Estimates, from a fitted model

For each compound: ML-estimated maximum zone-centre phonon frequency [cm⁻¹]; ML-estimated formation enthalpy [eV per atom]
Na₀.₀₁Li₀.₉₉Ag₃Ir₂O₆ | 700 -0.78
ZnH₂ | 1800 0.04
Sr₀.₄Mn₁.₆Fe₀.₉₇Te₀.₈₉O₆ (C2/m, no. 12) | 740 -1.87
Tm2CoP2 | 350 -1.36
NiLi₄O₆Cl₂N₂ | 1400 -1.26
PtTe₄Cl | 210 -0.31
Cr₃Mg₂O₁₄Y₃ | 890 -2.86
Pr3WBr3O6 | 750 -2.96
Ge5AsSe8 | 320 -0.32
Sc₃GaN | 510 -1.24
Pr₂SiSe₅ | 420 -1.59
La₃Re(ClO₂)₃ | 770 -2.99
CeFeSb₂ | 210 -0.70
CdSn(OH)₆ (Pnnn, no. 48) | 3200 -1.26
LaZnF₅ | 530 -3.65
Fe₀.₉₂Cu₀.₀₈Si | 450 -0.33